According to ML-r2SCAN+rVV10, K4MnZnS4 in C2221 (remark: without LO-TO splitting) has a highest optical phonon frequency at Γ of 330 cm-1.
According to ML-r2SCAN, Be<sub>2</sub>Ge<sub>3</sub>O<sub>9</sub>W in P-1, no. 2 (remark: without LO-TO splitting) has a highest optical phonon frequency at Γ of 989 cm-1.
According to ML-r2SCAN, La<sub>3</sub>Li<sub>3</sub>O<sub>12</sub>W<sub>2</sub> in Ia-3d, no. 230 (remark: without LO-TO splitting) has a highest optical phonon frequency at Γ of 820 cm-1.
According to ML-r2SCAN, BiInSe<sub>6</sub>Sr<sub>3</sub> in P3m1, no. 156 (remark: without LO-TO splitting) has a highest optical phonon frequency at Γ of 222 cm-1.
According to ML-r2SCAN, Ba<sub>2</sub>O<sub>4</sub>Pd in Pbam, no. 55 (remark: without LO-TO splitting) has a highest optical phonon frequency at Γ of 534 cm-1.
According to ML-r2SCAN, CoFe<sub>2</sub>Se<sub>2</sub>Te in Pmmn, no. 59 (remark: without LO-TO splitting) has a highest optical phonon frequency at Γ of 281 cm-1.
At the ML-r2SCAN+U level, Cr2FeGeBi3O11 in C2/c (remark: without LO-TO splitting) shows a highest optical phonon frequency at Γ of 730 cm-1.
At the ML-r2SCAN+U level, orthoferrite TmFeO<sub>3</sub> (remark: without LO-TO splitting) shows a highest optical phonon frequency at Γ of 659 cm-1.
At the ML-r2SCAN level, As<sub>2</sub>BaZn<sub>2</sub> in I4/mmm, no. 139 (remark: without LO-TO splitting) shows a highest optical phonon frequency at Γ of 211 cm-1.
At the ML-r2SCAN level, Mg<sub>2</sub>O<sub>8</sub>Pd<sub>3</sub> in C2/m, no. 12 (remark: without LO-TO splitting) shows a highest optical phonon frequency at Γ of 659 cm-1.
At the ML-r2SCAN level, palladium sulfate in C2/c, no. 15 (remark: without LO-TO splitting) shows a highest optical phonon frequency at Γ of 1144 cm-1.
At the ML-r2SCAN0 level, AsK<sub>6</sub>O<sub>8</sub>P in P2<sub>1</sub>3, no. 198 (remark: without LO-TO splitting) shows a highest optical phonon frequency at Γ of 1044 cm-1.
At the ML-r2SCAN+rVV10 level, CoHfPtRh in Pmmm, no. 47 (remark: without LO-TO splitting) shows a highest optical phonon frequency at Γ of 230 cm-1.
According to ML-r2SCAN, I<sub>2</sub>O<sub>5</sub>Ra<sub>3</sub>W in P2<sub>1</sub>, no. 4 (remark: without LO-TO splitting) has a highest optical phonon frequency at Γ of 881 cm-1.
According to ML-r2SCAN, SrZrSiRu2 in R3m (remark: without LO-TO splitting) has a highest optical phonon frequency at Γ of 333 cm-1.
According to ML-r2SCAN, AlCrO<sub>12</sub>Sc<sub>2</sub>Y<sub>4</sub> in P2<sub>1</sub>/c, no. 14 (remark: without LO-TO splitting) has a highest optical phonon frequency at Γ of 711 cm-1.
According to ML-r2SCAN+rVV10, KNaBr2 in P312 (remark: without LO-TO splitting) has a highest optical phonon frequency at Γ of 169 cm-1.
According to ML-r2SCAN+U, Li4MnPdO6 in C2 (remark: without LO-TO splitting) has a highest optical phonon frequency at Γ of 630 cm-1.
According to ML-r2SCAN, Ca<sub>3</sub>F<sub>2</sub>In<sub>2</sub>O<sub>6</sub>Sr in P2<sub>1</sub>2<sub>1</sub>2<sub>1</sub>, no. 19 (remark: without LO-TO splitting) has a highest optical phonon frequency at Γ of 618 cm-1.
According to ML-HSE06, O<sub>12</sub>Se<sub>3</sub>Tb<sub>2</sub> in Pbcn, no. 60 (remark: without LO-TO splitting) has a highest optical phonon frequency at Γ of 1026 cm-1.
According to ML-r2SCAN, Ag<sub>3</sub>K<sub>2</sub>Li<sub>4</sub>N<sub>3</sub>O<sub>12</sub> in Pca2<sub>1</sub>, no. 29 (remark: without LO-TO splitting) has a highest optical phonon frequency at Γ of 1291 cm-1.
At the ML-r2SCAN level, Na<sub>4</sub>O<sub>9</sub>Se<sub>3</sub>V<sub>4</sub> in P3c1, no. 158 (remark: without LO-TO splitting) shows a highest optical phonon frequency at Γ of 950 cm-1.
According to ML-PBE0, Lu<sub>6</sub>O<sub>11</sub>Pt in Cmc2<sub>1</sub>, no. 36 (remark: without LO-TO splitting) has a highest optical phonon frequency at Γ of 701 cm-1.
At the ML-r2SCAN+U level, CaFeIO<sub>2</sub> in Pna2<sub>1</sub>, no. 33 (remark: without LO-TO splitting) shows a highest optical phonon frequency at Γ of 688 cm-1.